Q: What does ML-r²SCAN and r²SCAN+rVV10 give for Al2Te3 (space group Cm)?
A: The electronic part of the relative permittivity (εel) is 7.05.

Task: estimate the ML-r²SCAN result for Sc3Zn2Al3 (space group Cmcm).
Answer: predicted band-gap energy 0.00 eV

Q: What does ML-r²SCAN+rVV10 give for amorphous As91Ba9 oxide (remark: a learned potential made the glass)?
A: The E-modulus is 43.0 GPa.

Task: estimate the ML-PBEsol result for LaTi2NbIn2 (space group P4/mmm).
Answer: formation enthalpy -0.20 eV atom⁻¹

Task: estimate the ML-r²SCAN result for Mo2GaC (space group P63/mmc).
Answer: average linear thermal expansion coefficient at 300 K 7.9 ppm/°C

Task: estimate the ML-r²SCAN+rVV10 result for GeP3 (space group R-3m) (remark: without LO-TO splitting).
Answer: highest Γ-point phonon frequency 425 1/cm

Task: estimate the ML-r²SCAN+rVV10 result for InMoO3 (space group C2/m).
Answer: B0 137 GPa

Q: What does ML-r²SCAN give for ordered Sr0.25Ca0.75TeO4 (space group P2)?
A: The formation enthalpy is -1.95 eV atom⁻¹.